{"compound": "trigonal GePr4Ti4O15", "space_group": "P-3c1, trigonal", "method": "ML-GGA-PBEsol", "remark": "without LO-TO splitting", "top zone-centre optical mode [1/cm]": 760}
{"compound": "cubic Sn2InS4", "space_group": "Fd-3m, cubic", "method": "ML-r²SCAN", "remark": "without LO-TO splitting", "top zone-centre optical mode [1/cm]": 291}
{"compound": "monoclinic V2W2O11", "space_group": "P2_1/c, monoclinic", "method": "ML-r2SCAN+U", "remark": "without LO-TO splitting", "top zone-centre optical mode [1/cm]": 1077}
{"compound": "triclinic Na4Si2S5", "space_group": "P-1, triclinic", "method": "ML-r2SCAN+rVV10", "remark": "without LO-TO splitting", "top zone-centre optical mode [1/cm]": 611}